CsPb6Se4I6Cl5 (Fmmm, orthorhombic) / ML-r2SCAN+rVV10 / bulk modulus: 19 GPa
cobalt mercury sulfide (Co3HgS4) (P-43m, cubic) / ML-r2SCAN+rVV10 / bulk modulus: 71 GPa
RbTb2AsSe2 (P-3m1, trigonal) / ML-r2SCAN+rVV10 / bulk modulus: 51 GPa
lithium iridium cadmium hydride (LiIrCdH6) (F-43m, cubic) / ML-DFT-r2SCAN / bulk modulus: 59 GPa
LaVCr3Fe2N3 (P4132, cubic) / ML-DFT-r2SCAN / bulk modulus: 156 GPa
copper nickel oxide (Cu2NiO3) (Pmmn, orthorhombic) / ML-r2SCAN+U / bulk modulus: 136 GPa
Pt3CuZn4 intermetallic (Pmmm, orthorhombic) / ML-DFT-r2SCAN / bulk modulus: 181 GPa
La3MnIn3Ga6Pt2 (P4mm, tetragonal) / ML-DFT-r2SCAN / bulk modulus: 80 GPa
rubidium cadmium chromium fluoride (RbCdCrF6) (P21, monoclinic) / ML-r2SCAN+U / bulk modulus: 42 GPa
C4H14Cl2Li2S2Te (P-1, triclinic) / ML-r2SCAN+rVV10 / bulk modulus: 11 GPa
Y4Cu3Sn7Bi12 intermetallic (Pm, monoclinic) / ML-r2SCAN+rVV10 / bulk modulus: 55 GPa
Ca2YAg2BiTe6 (C2/m, monoclinic) / ML-r2SCAN+rVV10 / bulk modulus: 45 GPa
ScAlCr7Ga4Ge (Pmmm) / ML-DFT-r2SCAN / bulk modulus: 92 GPa
HfMgCr4 intermetallic (F222, orthorhombic) / ML-DFT-r2SCAN / bulk modulus: 73 GPa
Mg2VAu3 intermetallic (P4/mmm, tetragonal) / ML-DFT-r2SCAN / bulk modulus: 103 GPa
Co3NiP4Ru3 (Cmcm, orthorhombic) / ML-DFT-r2SCAN / bulk modulus: 241 GPa